Estimates, from a fitted model

For each compound: ML-estimated longitudinal sound velocity [km/s]; ML-estimated Debye temperature [K]; ML-estimated polycrystalline bulk modulus [GPa]; ML-estimated formation enthalpy per atom [eV atom⁻¹]
ordered ZnSn0.5Ge0.5As2 4.59 301 67 -0.23
V5SiRh2 6.7 472 220 -0.50
Fm-3m Mg2Si0.711Ge0.079Sn0.2Sb0.01 6.7 494 52 -0.25
CaCo0.7633Ni0.972As2Rh0.1347 4.63 278 73 -0.69
Nb0.03W0.97 5.2 382 310 -0.02
K4Ge2Ag7 3.09 170 30.0 -0.11
BTe 3.79 257 37.9 -0.04
TmGaPt 3.76 220 125 -1.1